1. K2TlLuBr6 (P3): ML-r2SCAN+rVV10 valence-band hole effective mass 1.83 mₑ
2. monoclinic B9H11MgO5 (P21, #4): ML-r2SCAN+rVV10 valence-band hole effective mass 8.7 mₑ
3. tetragonal Cl5K3Mg (I4/mcm, #140): ML-r2SCAN+rVV10 valence-band hole effective mass 3.5 mₑ
4. triclinic TeO (tellurium monoxide) (P1, #1): ML-r2SCAN+rVV10 valence-band hole effective mass 0.76 mₑ
5. monoclinic BaCuPo3Sc (P21/m, #11): ML-r2SCAN valence-band hole effective mass 0.39 mₑ
6. orthorhombic Cs3O2PbS2 (Imm2, #44): ML-r2SCAN+rVV10 valence-band hole effective mass 4.7 mₑ
7. orthorhombic STe2Zn3 (Cmc21, #36): ML-HSE06 with spin-orbit coupling where it matters, averaged at 300 K, over all directions HSE06 mean hole effective mass m_h* 0.57 mₑ
8. monoclinic Na4PbSe6Si2 (C2, #5): ML-r2SCAN+rVV10 valence-band hole effective mass 1.21 mₑ